Surrogate-model predictions

{"formula": "Si (silicon)", "case": "Pd substitutional adjacent to Cl in an interstitial position (Pd_{Si}–Cl_{i})", "xc": "ML-HSE06", "complex binding energy (isolated defects minus complex) for Pd_{Si}′ + Cl_{i}^{×} → (Pd_{Si}–Cl_{i})′ [eV]": 1.34}